Approximate values: calculated results with some random noise added.

Approximate r2SCAN (VASP, relaxed) | the Sn-on-Si defect in atomic layer 3 (site 1, next to 4 Si atoms) of the Si/amorphous Ti$_{0.50}$Si$_{0.50}$ junction, sample 3 | segregation energy from the bulk | 0.07 eV
Density functional theory with approximate r2SCAN (Ansatz, on VASP's structure, spin orbit: False) puts the segregation energy from the bulk for the Sb-on-Si defect in atomic layer 3 (site 1, next to 4 Si atoms) of the Si/amorphous Mo$_{0.33}$Si$_{0.67}$ junction, sample 2 at -0.45 eV.
In the case of the Sb-on-Si defect in atomic layer 4 (site 1, next to 4 Si atoms) of the Si/amorphous Ti$_{0.50}$Si$_{0.50}$ junction, sample 17, the segregation energy from the bulk from approximate r2SCAN (VASP, relaxed) is -0.09 eV.
The approximate HSE06 + spin-orbit coupling segregation energy from the bulk for B for Si in the film (site 8, with 7 Ti and 1 Si as neighbours) at a contact of amorphous Ti0.50Si0.50 on Si, sample 1 is -0.76 eV.
For the segregation energy from the bulk of the Sb dopant occupying Si site 4 in plane 2 of an amorphous Ti$_{0.50}$Si$_{0.50}$ contact to Si (1 Ti and 4 Si nearest neighbors, sample 15), approximate HSE06 + spin-orbit coupling yields about -0.61 eV.
